# Properties predicted by machine learning (not calculations)

We ran ML-r2SCAN and r2SCAN+rVV10 on triclinic HgCd2MgTe3S (No. 2) and found that its ε0 − ε∞ is 5.

When orthorhombic Pr2ZrO5 (praseodymium zirconium oxide) (No. 62) is calculated with ML-DFT-PBEsol, the ε0 − ε∞ is 15.